Machine-learning estimates, not calculations

I4/mmm Mn3Ga(001) on Pm-3m BaSnO3(100) by ML-estimated r2SCAN+rVV10 (remark: this method failed a lab check: work of separation) → ideal work of separation 2.4 J/m2
NdHg(110)/AlN(11-20) by ML-estimated r2SCAN+rVV10 (remark: this method failed a lab check: work of separation) → ideal work of separation 1.6 J/m2
RbCaF3(110)/AlSb(100) by ML-estimated r2SCAN+rVV10 → ideal work of separation 0.7 J/m2
Pd(001)–TaN-ended ε-Fe2N-type Ta2N(11−21) interface by ML-estimated r2SCAN+rVV10 (remark: this method has passed no lab check, and failed one on pairs that react) → ideal work of separation 4.6 J/m2
NiO(100)/AgAlTe2(101) by ML-estimated r2SCAN+rVV10 → ideal work of separation 0.6 J/m2
YF3(101)/La3TaO7(110) by ML-estimated r2SCAN+rVV10 → ideal work of separation 1.2 J/m2
WN(10-12)/NdZn(100) by ML-estimated r2SCAN+rVV10 → ideal work of separation 3.8 J/m2
P63/mmc Co(0001) on P63/mmc WSe2(0001) by ML-estimated r2SCAN+rVV10 (remark: this method failed a lab check: work of separation) → ideal work of separation 0.9 J/m2
P-3m1 Pr2O3(01-11) on I4/mmm Bi2O2Te(101) by ML-estimated r2SCAN+rVV10 → ideal work of separation 1.1 J/m2
P63/mmc Ti(10-10) on Fd-3m C(111) by ML-estimated r2SCAN+rVV10 (remark: this method failed a lab check: work of separation) → ideal work of separation 5.9 J/m2
K2HgO2(001)/KMgH3(110) by ML-estimated r2SCAN+rVV10 → ideal work of separation 0.2 J/m2
Co2B(101)/Ag(110) by ML-estimated r2SCAN+rVV10 → ideal work of separation 2.4 J/m2
I4/mmm In(110) on P-1 HfZrO4(110) [baddeleyite (110)] by ML-estimated r2SCAN+rVV10 (remark: this method failed a lab check: work of separation) → ideal work of separation 0.8 J/m2
I-4 Ti3Ge(110) on I41/amd ZrSiO4(110) by ML-estimated r2SCAN+rVV10 (remark: this method failed a lab check: work of separation) → ideal work of separation 1.4 J/m2
Re(10-10)/YSe(100) by ML-estimated r2SCAN+rVV10 → ideal work of separation 2.2 J/m2
LaCd(110)/LaNi2(100) by ML-estimated r2SCAN+rVV10 → ideal work of separation 2.2 J/m2